glassy Mg-Sr-Ga-O (cation ratio Mg:Sr:Ga = 58:28:14)
functional: ML-DFT-HSE06
remark: a learned potential made the glass
estimated electronic gap counting tail states: 4.26 eV